Estimated by a model fitted to DFT

Within surrogate HSE06 hybrid DFT, S substituting for O complexed with Y substituting for Hf in HfO2 (space group Pca21, orthorhombic) (remark: shallow levels aren't counted) is found to have a (−/+) level relative to the valence band maximum of 2.22 eV.
Al substituting for Si complexed with Cl substituting for C in 4H-SiC was studied in ML-predicted HSE06 hybrid DFT (remark: shallow levels aren't counted), where its (0/+) level relative to the valence band maximum equals 2.52 eV.
Nb substituting for Si complexed with Zr substituting for Si in beta-Si3N4 was studied in estimated HSE06 hybrid DFT (remark: shallow levels aren't counted), where its (0/+) level relative to the valence band maximum equals 3 eV.
Within ML-predicted HSE06 hybrid DFT, Na substituting for Ge complexed with the H interstitial in rutile GeO2 (space group P42/mnm, tetragonal) (remark: shallow levels aren't counted) is found to have a (+/2+) level relative to the valence band maximum of 0.1 eV.